Estimates, from a fitted model

# ML-estimated formation enthalpy [eV/atom]; ML-estimated volume per atom [Å³ per atom]; ML-estimated linear coefficient of thermal expansion [10⁻⁶/K]
Ba6Cl4O2 is -2.54, 29.9, 24.2
Li$_2$MgHg$_2$Br$_6$ is -1.30, 26.8, 38.6
FeK2S2 is -1.15, 26.3, 23.5
CaTe$_2$ is -1.22, 31.8, 17.2
K$_2$CS$_3$ (P2$_1$/c) is -0.84, 26.2, 35.3
Sc$_2$Ga$_2$CoO$_7$ is -2.79, 11.18, 7.9
nickel dihydride is 0.01, 5.85, 15.5
Lu0.18Er0.82VO4 is -3.18, 13.12, 4.6